Machine-learning estimates, not calculations

[ML-predicted hybrid DFT (HSE06)] germanium-I, vacancy-zinc pair (Vac_Ge–Zn_Ge) (remark: shallow levels aren't counted): (0/1-) charge transition level above the VBM = 0.06 eV
[ML-predicted hybrid DFT (HSE06)] beta-gallium oxide, lithium-vacancy pair (Li_i–Vac_Ga) (remark: shallow levels aren't counted): (1+/0) charge transition level above the VBM = 1.19 eV
[surrogate hybrid DFT (HSE06)] monoclinic hafnium oxide [P21/c], hydrogen-selenium pair (H_i–Se_O) (remark: shallow levels aren't counted): (3+/1+) charge transition level above the VBM = 1.64 eV
[surrogate hybrid DFT (HSE06)] wurtzite aluminum nitride [P63mc], antimony-carbon pair (Sb_Al–C_N) (remark: shallow levels aren't counted): (1+/1-) charge transition level above the VBM = 4.37 eV
[surrogate hybrid DFT (HSE06)] bixbyite indium oxide, vacancy-potassium pair (Vac_O–K_In) (remark: shallow levels aren't counted): (2+/1+) charge transition level above the VBM = 0.35 eV
[ML-hybrid DFT (HSE06)] α-quartz silica [P3221], sulfur-phosphorus pair (S_O–P_Si) (remark: shallow levels aren't counted): (1+/1-) charge transition level above the VBM = 5.55 eV
[surrogate hybrid DFT (HSE06)] rhombohedral lanthanum aluminate [R-3c], nitrogen-zirconium pair (N_i–Zr_Al) (remark: shallow levels aren't counted): (1+/0) charge transition level above the VBM = 2.34 eV
[estimated hybrid DFT (HSE06)] hexagonal gallium nitride, vacancy-gallium pair (Vac_Ga–Ga_N) (remark: shallow levels aren't counted): (3+/1+) charge transition level above the VBM = 1.27 eV
[surrogate hybrid DFT (HSE06)] 4H-SiC [P63mc], In on Si's site next to Si on C's site (remark: shallow levels aren't counted): (1+/0) charge transition level above the VBM = 0.78 eV
[ML-hybrid DFT (HSE06)] rutile titanium dioxide, manganese-nitrogen pair (Mn_i–N_O) (remark: shallow levels aren't counted): (2+/1+) charge transition level above the VBM = 1.76 eV
[estimated hybrid DFT (HSE06)] α-Al2O3 [R-3c], Ca on Al's site next to Ta on Al's site (remark: shallow levels aren't counted): (3+/2+) charge transition level above the VBM = 0.03 eV
[estimated hybrid DFT (HSE06)] HfZrO4 [Pc], N on O's site next to interstitial Na, an ordered alloy (remark: shallow levels aren't counted): (2+/0) charge transition level above the VBM = 1.73 eV